Approximate values from a learned model for materials that may not exist (not simulated directly)

ML-HSE run on Sc8AlGa7Si8O40 (No. 2) finished: predicted band-gap energy = 6.19 eV
ML-DD-RSH-CAM with spin-orbit coupling run on PtS (No. 160) finished: predicted band-gap energy = 1.03 eV